Rough figures, taken from calculations and perturbed at random.

The predicted electron injection barrier for Hf5Si3 on 6H-SiC(000-1) (remark: this method failed its lab check), using approximate r²SCAN with HSE06 band edges, is about 0.69 eV.
Result for P-43m Cu3TaS4(100) on P42/nmc ZrO2(001), approximate r²SCAN+rVV10 with HSE06 band edges level, hole barrier from Cu3TaS4 into ZrO2: 3.71 eV.
The predicted three-dimensional migration energy for the tellurium–vacancy pair moving on the silicon sublattice in 3C-carborundum (No. 216, net charge 0) (remark: r2SCAN's barrier changed by +0.47 eV from the smaller supercell to the larger, so it may not be converged in the cell's size; The program warned of excitonic_instability at the lowest form or on the highest hop, so an electronic state may not be the lowest; At the highest saddle the closed shell isn't the lowest electronic state), using approximate HSE06, is about 5.7 eV.
For a substitutional fluorine impurity at the oxygen site adjacent to a silicon-on-hafnium antisite (F(O)–Si(Hf)) in hafnon (hafnium(IV) silicate), approximate HSE06 gives the E_b (neutral pair from neutral constituents, energy released on pairing) as about 2.46 eV.
Approximate r²SCAN+rVV10 with HSE06 band edges predicts the hole barrier from ScPdSb into La2O2Te for ScPdSb(110) [F-43m]/La2O2Te(103) [I4/mmm] to be about 1.30 eV.
Density functional theory with approximate r²SCAN+rVV10 with HSE06 band edges puts the hole barrier from PtSTe into Sb2Te3 for 1L-Sb2Te3/1L-PtSTe (remark: this method failed a lab check: barrier for holes) at about 0.3 eV.
